Surrogate-model predictions

| formula | space group | case | method | E_bind (energy cost of separating the pair) for neutral pair from neutral constituents [eV] |
|---|---|---|---|---|
| HfO₂ | #29 | B–Ca complex (B_Hf–Ca_Hf) | ML-estimated DFT-HSE06 | 1.52 |